Learned estimates of DFT results for known or invented materials (not first-principles results):

When Nd on Zn's site in ZnAl2Te4 (space group I-4) (in the growth that favours it most) is calculated with ML-r2SCAN+rVV10 with HSE06 band edges (remark: further charges may be stable), the formation energy for EF in the middle of the band gap is 1.9 eV.
When N replacing O in SnAl4O7 (space group Pmn2_1) (in the growth that favours it most) is calculated with ML-r2SCAN with HSE06 band edges (remark: further charges may be stable), the formation energy for EF in the middle of the band gap is 2.4 eV.
We ran an ML model of the study of a defect (r2SCAN, against HSE06's band edges) on vanadium replacing Zr in zirconia (space group P2_1/c) (remark: further charges may be stable) and found that its formation energy of the defect with the Fermi level at mid-gap, under growth conditions that favour it is 1.0 eV.
We ran ML-r2SCAN with HSE06 band edges on interstitial H in Ga4AsP3 (space group P-43m) (in the growth that favours it most) (remark: further charges may be stable) and found that its formation energy for EF in the middle of the band gap is 2.2 eV.
We ran ML-r2SCAN+rVV10 with HSE06 band edges on H replacing S in mercury sulfide (space group P3_221) (in the growth that favours it most) (remark: further charges may be stable) and found that its formation energy for EF in the middle of the band gap is 1.2 eV.
We ran ML-r2SCAN with HSE06 band edges on Te on Sb's site in TaRuSb (space group F-43m) (in the growth that favours it most) (remark: further charges may be stable) and found that its formation energy for EF in the middle of the band gap is 0.1 eV.
When Zn vacancy in MgZnSeS (space group R3m) (in the growth that favours it most) is calculated with ML-r2SCAN with HSE06 band edges (remark: further charges may be stable), the formation energy for EF in the middle of the band gap is 1.5 eV.
We ran an ML model of the study of a defect (r2SCAN, against HSE06's band edges) on Se in an interstitial position in AlZn2AgTe4 (space group I-4) (remark: further charges may be stable) and found that its formation energy of the defect with the Fermi level at mid-gap, under growth conditions that favour it is 2.2 eV.